Approximate values from a learned model for real and hypothetical materials (not calculations):

| crystal | symmetry | theory | remark | result |
|---|---|---|---|---|
| PtO | P42/mmc, no. 131 | ML-r2SCAN meta-GGA | - | static dielectric constant 13.5 |
| Ga58Ge16Se26 glass | - | ML-r2SCAN+rVV10 | a learned potential made the glass | formation energy -0.16 eV/atom |
| Al4Ac3LaO12 | R-3m, no. 166 | ML-r2SCAN meta-GGA | without LO-TO splitting | highest zone-center phonon 775 cm-1 |
| As30Se52Te18 glass | - | an ML model of a learned potential | - | density 4.57 g/cm³ |